ML estimates for materials that may not exist (not first-principles results):

formula & symmetry & method & result \\
\hline
tetragonal intermetallic Rh$_2$PdNi$_3$ & No. 123 & ML-r²SCAN & R(550 nm) 71 % \\
Hf2MoO6 & P-1 & ML-r²SCAN+U & spacing of the two lowest conduction bands in the spin channel of the CBM 1.3 eV \\
hexagonal intermetallic ScCu$_2$ & No. 189 & ML-r²SCAN & imaginary part of the interband dielectric function at 1.25 eV 24 \\
hexagonal intermetallic La$_3$Sn & No. 194 & ML-r²SCAN & solar absorptance at zero transmittance 39 % \\
tetragonal intermetallic Zr$_3$Mg$_2$Al & No. 123 & ML-r²SCAN & minimum unscreened ħω_p over polarizations 2.5 eV \\
cubic intermetallic CoPd$_3$Cu$_4$ & No. 229 & ML-r²SCAN & cohesive energy of the solid 4.1 eV/atom \\
monoclinic gadolinium lutetium niobium oxide (Gd$_7$LuNb$_8$O$_{32}$) & No. 5 & ML-r²SCAN & highest zone-center longitudinal optical phonon frequency 833 cm-1 \\
Y4CaCr3O12 & P-1 & ML-PBEsol+U & largest ω$_{LO}$ among the polar modes 710 cm-1 \\
tetragonal intermetallic Y$_4$ScMg & No. 123 & ML-r²SCAN & solar absorptance at zero transmittance 45 % \\
cubic lanthanum lead sulfide (La$_3$PbS) & No. 221 & ML-r²SCAN+rVV10 & atomic volume 31 Å³ per atom \\
monoclinic intermetallic La$_2$PdCu$_3$ & No. 8 & ML-r²SCAN & E 40 GPa \\
Mn2H & P-3m1 & ML-r²SCAN & largest atom-resolved magnetic moment 3.6 μ_B \\
Ba5ScS6 & C2/m & ML-r²SCAN+rVV10 & Pugh ratio (K/G) 1.8 \\
orthorhombic erbium titanium oxide (Er$_2$TiO$_5$) & No. 62 & ML-r²SCAN & elastic constant C$_{13}$ 113 GPa \\
triclinic BiC$_3$P$_3$H$_6$Se$_6$ & No. 2 & ML-r²SCAN+SOC & valence-band spin-splitting coefficient α 0.000 eV Å \\
tetragonal rubidium barium neptunium oxide (RbBaNpO$_4$) & No. 107 & ML-r²SCAN+rVV10 shifted to the HSE06 gap & n (E ∥ c, λ = 589 nm) 2.0 \\